A fitted model's guesses for possibly hypothetical materials (not first-principles results)

When P vacancy in Hg2GeSiP4 (space group I-4) is calculated with ML-r2SCAN with HSE06 band edges (remark: further charges may be stable), the transition level ε(+/0) measured from the VBM is 0.52 eV.
We ran ML-HSE06 hybrid DFT on a H<sub>O</sub> center in TiSn<sub>3</sub>O<sub>8</sub> (space group Immm) (remark: further charges may be stable) and found that its transition level ε(+/0) measured from the VBM is 3.02 eV.